Surrogate-model predictions

a tetragonal Ir3Si (110)/hexagonal Mg (0001) stack was studied in ML-r2SCAN+rVV10, where its ideal work of separation equals 4.11 J m-2.
Within ML-r2SCAN+rVV10, a tetragonal Ta2B (001)/cubic GaAs (100) stack (remark: this method failed a lab check: work of separation) is found to have an ideal work of separation of 3.31 J m-2.
Within ML-r2SCAN+rVV10, an orthorhombic Mo2C (010)/hexagonal Ta2GaC (0001) stack is found to have an ideal work of separation of 5.25 J m-2.
Ru(0001) on TaSi2(11−21) (C40 structure) was studied in ML-r2SCAN+rVV10 (remark: this method has passed no lab check, and failed one on pairs that react), where its ideal work of separation equals 5.17 J m-2.
Within ML-r2SCAN+rVV10, a bcc Cs (100)/tetragonal SrNb4O6 (001) stack is found to have an ideal work of separation of 0.68 J m-2.
a monoclinic PbTi3O7 (100)/cubic BeSe (110) stack was studied in ML-r2SCAN+rVV10, where its ideal work of separation equals 0.36 J m-2.
Within ML-r2SCAN+rVV10, a bct In (001)/tetragonal TiSb2 (112) stack is found to have an ideal work of separation of 1.25 J m-2.
Within ML-r2SCAN+rVV10, a cubic LuRh2 (111)/β-Ta2N (0001) stack is found to have an ideal work of separation of 6.08 J m-2.